# Neural-network predictions for real and hypothetical materials (not first-principles results)

Calculations on YMg6Ga6Pt4 (space group Im-3) with ML-r2SCAN yield an elastic constant (C44) of 41.3 GPa.
Calculations on Ni₆Y₇Ge₈B₂C (space group I4/mmm) with ML-r2SCAN yield an elastic constant (C44) of 67.1 GPa.
With ML-r2SCAN, we obtain for Ir₅Ga₇Ta₃Y₄ (space group P1) an elastic constant (C44) of 71.1 GPa.
Calculations on BeRb₂Cl₄ (space group Fd3̄m) with ML-r2SCAN yield an elastic constant (C44) of 7.6 GPa.
Calculations on AlLa₅ (space group P4/mmm) with ML-r2SCAN yield an elastic constant (C44) of 27.2 GPa.
With ML-r2SCAN, we obtain for Ir₅Rh (space group C2/m) an elastic constant (C44) of 235.8 GPa.
Calculations on Ga₃La₅ (space group I4/mcm) with ML-r2SCAN yield an elastic constant (C44) of 20.5 GPa.
Calculations on HgGa₄MgS₈ (space group I4̄) with ML-r2SCAN yield an elastic constant (C44) of 32.0 GPa.
With ML-r2SCAN, we obtain for PtAlFeTa (space group Pmmm) an elastic constant (C44) of 116.4 GPa.
With ML-r2SCAN, we obtain for Nb2Ru3Ir (space group R-3m) an elastic constant (C44) of 106.9 GPa.
With ML-r2SCAN, we obtain for Au₄Zn₃ (space group Immm) an elastic constant (C44) of 38.1 GPa.
Calculations on Sr2Si3RuRhAu3 (space group Pmm2) with ML-r2SCAN yield an elastic constant (C44) of 46.9 GPa.